Within ML-r2SCAN, the (111) surface plane of orthorhombic ZrF₃ (zirconium trifluoride) (#70) is found to have an E_ads(H) from r2SCAN of -0.47 eV.